Estimated by a model fitted to DFT

crystal  symmetry  case  functional  migration barrier [eV]
zinc-blende ZnTe  -  diffusion of Zn-site Ti via Zn vacancies, neutral charge state  ML-HSE06  1.45
NiSi2  Fm-3m  Cd migration by the vacancy mechanism, fluorite-type, on Si's site, paired with a vacancy of Si  ML-r2SCAN  2.07